Machine-learning estimates, not calculations

Be substituting for Al complexed with Be substituting for Al (Be_Al–Be_Al) in α-aluminium oxide was studied in estimated HSE06 (remark: shallow levels aren't counted), where its (−1/−2) CTL above the VBM equals 2.05 eV.
A vacancy complexed with a Fe interstitial defect (V_Si–Fe_i) in elemental silicon was studied in ML-estimated HSE06, where its binding energy Eb (EF at the VBM, energy cost of separating the pair) equals 1.27 eV.
Within estimated HSE06, Mn substituting for Si complexed with a H interstitial defect (Mn_Si–H_i) in 4H-carborundum is found to have a binding energy Eb ((Mn_Si-H_i)[0] from Mn_Si[−1] + H_i[+1], energy cost of separating the pair) of 1.73 eV.
Within ML-predicted HSE06, As on O's site next to Ti on Ga's site in beta-Ga2O3 (C2/m) is found to have a binding energy Eb ((As_O-Ti_Ga)[+4] from As_O[+3] + Ti_Ga[+1], energy cost of separating the pair) of -0.95 eV.
F substituting for N complexed with a Fe interstitial defect (F_N–Fe_i) in gallium(III) nitride was studied in ML-HSE06, where its binding energy Eb (EF at midgap, energy cost of separating the pair) equals -0.62 eV.
Within estimated HSE06, diffusion of Cd-site Si via Cd vacancies in cadmium(II) telluride (-2 charge state) is found to have a migration barrier of 1.74 eV.
Within ML-predicted HSE06, Be substituting for Sn complexed with Cl substituting for O (Be_Sn–Cl_O) in cassiterite (stannic oxide) is found to have a binding energy Eb ((Be_Sn-Cl_O)[+1] from Be_Sn[0] + Cl_O[+1], energy cost of separating the pair) of 1.8 eV.
Within surrogate HSE06, Al substituting for Zr complexed with Si substituting for Zr (Al_Zr–Si_Zr) in monoclinic zirconium oxide is found to have a binding energy Eb ((Al_Zr-Si_Zr)[+2] from Al_Zr[+1] + Si_Zr[+1], energy cost of separating the pair) of 0.7 eV.
Ba on Hf's site next to interstitial N in monoclinic HfO2 (P21/c) was studied in ML-predicted HSE06 (remark: shallow levels aren't counted), where its (+1/0) CTL above the VBM equals 1.65 eV.
Ga on Si's site next to Sn on Si's site in α-quartz SiO2 (P3221) was studied in ML-HSE06, where its binding energy Eb ((Ga_Si-Sn_Si)[−1] from Ga_Si[−1] + Sn_Si[0], energy cost of separating the pair) equals -0.05 eV.
Within ML-estimated HSE06, a substitutional Ga impurity complexed with a substitutional Mg impurity (Ga_C–Mg_C) in diamond (carbon) is found to have a binding energy Eb ((Ga_C-Mg_C)[+2] from Ga_C[+1] + Mg_C[+1], energy cost of separating the pair) of 4.7 eV.
Ba substituting for Ga complexed with Zn substituting for Ga (Ba_Ga–Zn_Ga) in gallium(III) phosphide was studied in surrogate HSE06 (remark: shallow levels aren't counted), where its (0/−1) CTL above the VBM equals 0.57 eV.
Ga substituting for O complexed with Ga substituting for Sc (Ga_O–Ga_Sc) in C-type scandium(III) oxide was studied in ML-estimated HSE06, where its binding energy Eb (neutral defects, energy cost of separating the pair) equals 1.29 eV.
Within ML-HSE06, Cd substituting for Si complexed with Fe substituting for Si (Cd_Si–Fe_Si) in orthorhombic disilicon dinitride oxide (Cmc21) (remark: shallow levels aren't counted) is found to have a (0/−1) CTL above the VBM of 1.13 eV.
Within estimated HSE06, Ag substituting for Ge complexed with B substituting for Ge (Ag_Ge–B_Ge) in zinc-blende SiGe (an ordered alloy) is found to have a binding energy Eb (neutral defects, energy cost of separating the pair) of 0.43 eV.
Be migration by the vacancy mechanism in BAs (F-43m) (zinc-blende, on B's site, paired with a vacancy of B, charge +2) was studied in ML-estimated r2SCAN, where its migration barrier equals 3.11 eV.